Predictions of a model fitted to DFT (not calculations)

ML-DFT-HSE06 predicts that the (001) RbCa₂IO₆ surface [P2₁/c] (from the bulk band edges) has an ionization potential (IP) of 4.91 eV.

ML-DFT-HSE06 predicts that the (112) RbSb₄F₁₃ surface [I-4] (from the bulk band edges) has an ionization potential (IP) of 8.31 eV.